Surrogate-model predictions

Calculations on an interstitial vanadium atom complexed with a Ti-on-Al substitution in aluminium nitride with surrogate HSE yield a binding energy (energy cost of separating the pair) for Ti(Al)^+ + vanadium(i)^2+ -> (Ti(Al)-vanadium(i))^3+ of -0.97 eV.

Calculations on an interstitial Li atom complexed with an interstitial Cr atom in cadmium(II) telluride with ML-HSE yield a binding energy (energy cost of separating the pair) for Cr(i)^+ + Li(i)^+ -> (Cr(i)-Li(i))^2+ of -0.17 eV.

Calculations on a Nb-on-Zn substitution complexed with a Li-on-Zn substitution in zinc monoxide with ML-predicted HSE yield a binding energy (energy cost of separating the pair) for Li(Zn)^- + Nb(Zn)^+ -> (Li(Zn)-Nb(Zn))^0 of 0.6 eV.

Calculations on Zr on the O site complexed with a Nb-on-Zr substitution in m-zirconium(IV) oxide with ML-estimated HSE yield a binding energy (energy cost of separating the pair) for Nb(Zr)^- + Zr(O)^2- -> (Nb(Zr)-Zr(O))^3- of 0.97 eV.

With surrogate HSE, we obtain for an interstitial Li atom complexed with a Nb-on-Ga substitution in β-gallium sesquioxide a binding energy (energy cost of separating the pair) for Nb(Ga)^2+ + Li(i)^+ -> (Nb(Ga)-Li(i))^3+ of -0.66 eV.

Calculations on P on As's site next to Si on As's site in cubic BAs (F-43m) with surrogate HSE yield a binding energy (energy cost of separating the pair) for E_F at midgap of -0.05 eV.

Calculations on an interstitial vanadium atom complexed with an interstitial vanadium atom in elemental silicon with ML-estimated HSE yield a binding energy (energy cost of separating the pair) for neutral pair from neutral constituents of 1.5 eV.

Calculations on an interstitial F atom complexed with an interstitial Co atom in baddeleyite-type hafnium(IV) oxide with ML-estimated HSE yield a binding energy (energy cost of separating the pair) for Fermi level at the host's own trapped hole's level of -0.43 eV.

Calculations on Sr on Ga's site next to a vacancy of Ga in wurtzite GaN (P63mc) with surrogate HSE yield a binding energy (energy cost of separating the pair) for neutral pair from neutral constituents of 2.37 eV.

Calculations on a W-on-Al substitution complexed with a Na-on-Al substitution in rhombohedral perovskite lanthanum aluminium oxide with ML-predicted HSE yield a binding energy (energy cost of separating the pair) for neutral pair from neutral constituents of 6.87 eV.

With ML-predicted HSE, we obtain for a Nb-on-Si substitution complexed with a Ba-on-Hf substitution in hafnon (hafnium(IV) silicate) a binding energy (energy cost of separating the pair) for neutral pair from neutral constituents of 3.8 eV.

Calculations on O on Y's site next to interstitial Be in cubic Y2O3 (Ia-3) with ML-predicted HSE yield a binding energy (energy cost of separating the pair) for O(Y)^2+ + Be(i)^2+ -> (O(Y)-Be(i))^4+ of -0.34 eV.